{"compound": "ZnAu2O4", "space_group": "I41/a", "method": "ML-DFT (r2SCAN)", "conduction-band effective mass [m_e]": 2.0}
{"compound": "FrCa2ZnTcF14", "space_group": "P-1", "method": "ML-DFT (r2SCAN)", "conduction-band effective mass [m_e]": 14}
{"compound": "YCuW2O8", "space_group": "P-1", "method": "ML-DFT (r2SCAN)", "conduction-band effective mass [m_e]": 2.2}
{"compound": "V4Si4O13", "space_group": "P-1", "method": "ML-r²SCAN+U", "conduction-band effective mass [m_e]": 27}
{"compound": "CaGeSe2", "space_group": "Pmn21", "method": "ML-DFT (r2SCAN)", "conduction-band effective mass [m_e]": 0.3}
{"compound": "AgPtCl6", "space_group": "C2/m", "method": "ML-r²SCAN+rVV10", "conduction-band effective mass [m_e]": 7}
{"compound": "NaBiTeMoO8", "space_group": "I-4", "method": "ML-DFT (r2SCAN)", "conduction-band effective mass [m_e]": 1.2}
{"compound": "Na2ZnOs(CN)6", "space_group": "R-3m", "method": "ML-DFT (r2SCAN)", "conduction-band effective mass [m_e]": 2.0}
{"compound": "Nd3Ge2O8Cl", "space_group": "C2/c", "method": "ML-DFT (r2SCAN)", "conduction-band effective mass [m_e]": 0.5}
{"compound": "Na3Mg2NpS6", "space_group": "C2/m", "method": "ML-r²SCAN+rVV10", "conduction-band effective mass [m_e]": 6}
{"compound": "Rb3NaB2H2O6", "space_group": "P-1", "method": "ML-DFT (r2SCAN)", "conduction-band effective mass [m_e]": 0.5}
{"compound": "CaZn4S5", "space_group": "P3m1", "method": "ML-r²SCAN, without spin-orbit coupling, over all directions", "conduction-band effective mass [m_e]": 0.26}
{"compound": "SrNb2O6", "space_group": "R3", "method": "ML-DFT (r2SCAN)", "conduction-band effective mass [m_e]": 2.2}
{"compound": "Cu3ZnMn4O12", "space_group": "Im-3", "method": "ML-r²SCAN+U", "conduction-band effective mass [m_e]": 1.1}
{"compound": "ordered Mg0.5Zn0.5Sb2", "space_group": "P21/c", "method": "ML-r²SCAN+rVV10", "conduction-band effective mass [m_e]": 0.27}
{"compound": "Rb2SrUTe4", "space_group": "P2/m", "method": "ML-r²SCAN+rVV10", "conduction-band effective mass [m_e]": 4}
{"compound": "C2H8BaMoN2O4", "space_group": "Pm", "method": "ML-r²SCAN+rVV10", "conduction-band effective mass [m_e]": 8}
{"compound": "Cs2BaZn2S4", "space_group": "C2/m", "method": "ML-r²SCAN+rVV10", "conduction-band effective mass [m_e]": 0.4}
{"compound": "Cs3GaN2", "space_group": "C2/c", "method": "ML-r²SCAN+rVV10", "conduction-band effective mass [m_e]": 0.4}
{"compound": "Pb2MgUO6", "space_group": "Fm-3m", "method": "ML-r²SCAN+U", "conduction-band effective mass [m_e]": 18}
{"compound": "AgTe3O6F", "space_group": "R-3", "method": "ML-DFT (r2SCAN)", "conduction-band effective mass [m_e]": 1.7}
{"compound": "LiLuSn", "space_group": "F-43m", "method": "ML-DFT (r2SCAN)", "conduction-band effective mass [m_e]": 0.5}
{"compound": "Cs6HfTc2Br15Cl3", "space_group": "I4mm", "method": "ML-r²SCAN+rVV10", "conduction-band effective mass [m_e]": 6}
{"compound": "NaDyW2O8", "space_group": "I-4", "method": "ML-DFT (r2SCAN)", "conduction-band effective mass [m_e]": 2.4}